Calculated results with some random noise added

| formula | system | theory | binding energy (positive if they attract) (Fermi level at the conduction band's bottom) [eV] |
|---|---|---|---|
| ferroelectric orthorhombic HfO₂ | pair made of a substitutional Sc impurity at the Hf site and a substitutional N impurity at the O site | approximate HSE06 | -0.39 |